Estimates, from a fitted model

For each compound: ML-estimated static dielectric constant; ML-estimated maximum zone-centre phonon frequency [cm⁻¹]; ML-estimated volume per atom [Å³ per atom]; ML-estimated heat of formation [eV per atom]
LiNO2 (Imm2) 5.9, 1371, 11.02, -1.00
AgO3 8.5, 922, 13.10, 0.13
Li2GaAlS4 7.2, 465, 19.85, -1.36
Ca0.4La1.25Ba1.35Cd0.03Cu2.97O7.1 21.7, 600, 13.22, -2.17
PbTi0.59Hf0.41O3 383, 760, 13.36, -2.60
GdInS3 (P-3m1) 19.1, 337, 22.4, -1.52
Zn2Rb2O3 9.6, 633, 17.23, -1.64
PbTi0.92Hf0.08O3 119, 766, 12.96, -2.54